Surrogate-model predictions

Y₃Ge₅(001)/TiAl(110) junction by ML-estimated r2SCAN+rVV10 => separation work 3.2 J m-2
Fm-3m Ag(100) on Fm-3m ScSe(100) by ML-estimated r2SCAN+rVV10 => separation work 1 J m-2
TmAu(110)/Ir₂Si(100) junction by ML-estimated r2SCAN+rVV10 => separation work 3.8 J m-2
Ac(110)/LaRu₂(110) junction by ML-estimated r2SCAN+rVV10 => separation work 2.6 J m-2
Co₂FeSi(110)/CoGa(110) junction by ML-estimated r2SCAN+rVV10 => separation work 4.2 J m-2
CaP(101̄0)/AlInP₂(100) [zincblende (110)] junction by ML-estimated r2SCAN+rVV10 => separation work 1.2 J m-2
Y₂BiO₂(103)/CrSBr(001) junction by ML-estimated r2SCAN+rVV10 (remark: this method failed a lab check: work of separation) => separation work 0.4 J m-2
Hf(101̄1)/TaB₂(101̄1) junction by ML-estimated r2SCAN+rVV10 => separation work 4.3 J m-2